Surrogate-model predictions

formula	functional	remark	work of separation W_sep [J m-2]
YAg(110)/Nb6C5(11-1) junction	estimated r2SCAN+rVV10	-	3.43
R-3m PtCoO2(01-12) on P41212 TeO2(110)	estimated r2SCAN+rVV10	this method failed a lab check: work of separation	0.79
Im-3m Mo(110) on Pm-3m LaPb3(110)	estimated r2SCAN+rVV10	-	2.36
TaN(11-20) [P-62m]/TiRu(110) junction	estimated r2SCAN+rVV10	-	3.9